Calculated results with some random noise added

Compound  Symmetry  System  Method  Remark  Result
4H-SiC  P63mc  Ga occupying one Si site as a nearest neighbour of Ga at a site normally held by Si  approximate HSE06  -  binding energy associated with Ga_Si(-1) + Ga_Si(0) → Ga_Si–Ga_Si(-1) 0.32 eV
rutile TiO2  -  vacancy of Ti next to interstitial H  approximate HSE06  sensitive to the host's soft mode  fixed-charge binding energy for v_Ti(-4) + H_i(+1) → v_Ti–H_i(-3) 0.7 eV
θ-Al2O3  -  interstitial Cl [+1]  approximate r2SCAN  -  migration enthalpy (along [0 1 0]) 0.23 eV
zinc-blende GaAs  -  nearest-neighbor pair of a missing As atom and a Te atom occupying an As site  approximate HSE06  the host may rearrange around Te_As–v_As(0); Te_As–v_As can rearrange into a lower defect; v_As can rearrange into a lower defect  binding energy (positive if they attract) (Fermi level at mid-gap) 0.74 eV
alpha-quartz SiO2  P3221  complex of a Hf atom occupying a Si site and Zr substituting for Si  approximate HSE06  -  binding energy (positive if they attract) (Hf_Si(0) + Zr_Si(-1) → Hf_Si–Zr_Si(-1)) 0.35 eV
2H-WSe2  P63/mmc  P_Se-V_W complex  approximate HSE06  P_Se–v_W(+1) can rearrange into a lower defect; P_Se–v_W(0) can rearrange into a lower defect; P_Se–v_W can rearrange into a lower defect  (+1/0) level measured from the valence band maximum 0.09 eV
monoclinic ZrO2  -  F_O + V_O complex with charge +3  approximate HSE06  The guest and the vacancy have formal charges of one sign, so they may repel, and be kept together only by the definition  migration barrier (within the (1 0 0) plane) 1.15 eV
bixbyite Sc2O3  -  vacant O site directly beside an extra H atom between lattice sites  approximate HSE06  -  pair binding energy (v_O(+2) + H_i(+1) → v_O–H_i(+3)) -0.33 eV